Properties predicted by machine learning for materials that may not exist.

When Hf (0001) on YF₃ (010) (β-YF3 structure) is calculated with ML-r2SCAN+rVV10 with HSE06 band edges, the electron injection barrier is 3.0 eV.
We ran ML-r2SCAN+rVV10 with HSE06 band edges on Bi(0001) on In2O3(11−20) (corundum structure) and found that its electron injection barrier is -0.4 eV.